1. Sc(0001) on GaPO4(01−12) (berlinite structure): ML-r2SCAN+rVV10 (remark: this method failed a lab check) contact angle 21 °
2. CuPd(110) on Co-ended CoSi(111) (FeSi structure): ML-r2SCAN+rVV10 (remark: this method failed a lab check) contact angle 39 °
3. CuAu(101) in contact with Y-terminated YB2(0001) (aluminium diboride structure): ML-r2SCAN+rVV10 (remark: this method failed a lab check) contact angle 2 °
4. Tl(0001) in contact with SrSnO3(001) (orthorhombic perovskite structure): ML-r2SCAN+rVV10 (remark: this method failed a lab check) contact angle 37 °
5. CuPd(110) in contact with Nb2C(01−11) (anti-CdI2 structure): ML-r2SCAN+rVV10 (remark: this method failed a lab check) contact angle 30 °
6. Ru(0001) in contact with PdSi(111) (MnP structure): ML-r2SCAN+rVV10 (remark: this method failed a lab check) contact angle 79 °
7. NiAl(110) on SiO2(001) (α-cristobalite structure): ML-r2SCAN+rVV10 (remark: this method failed a lab check) contact angle 98 °
8. K(110) in contact with IrO2(100) (rutile structure): ML-r2SCAN+rVV10 (remark: this method failed a lab check) contact angle 0 °